Properties predicted by machine learning

formula & space group & case & theory & result \\
\hline
SiPt(1 1 1) & Pm-3m, cubic & - & ML-r2SCAN & adsorption energy of H by r2SCAN -0.34 eV \\
La2CaTiO6(0 1 0) & P2_1/c, monoclinic & - & ML-RPBE & adsorption energy of H by RPBE 0.34 eV \\
NbO(AsO4) & P4/n & (001) surface & ML-RPBE & adsorption energy of H by RPBE 0.26 eV \\
Os2VGe(1 1 0) & Fm-3m, cubic & - & ML-r2SCAN & adsorption energy of OOH by r2SCAN 2.57 eV \\
Fe6Co6Ni7(0 1 1) & P-1, triclinic & - & an ML model of the study of adsorption in HSE06+D4 (starting from r2SCAN's structures) & adsorption energy of H by HSE06+D4 -0.80 eV \\
Th7Mg19Sn2Ge16(11-20) & P3m1, trigonal & - & ML-RPBE & adsorption energy of N by RPBE -0.99 eV \\
BaPdSb2(1 0 1) & P4/nmm, tetragonal & - & ML-RPBE & adsorption energy of C by RPBE 3.88 eV \\
Cu3AuIn & Imma & (101) surface & ML-r2SCAN & adsorption energy of H by r2SCAN -0.21 eV \\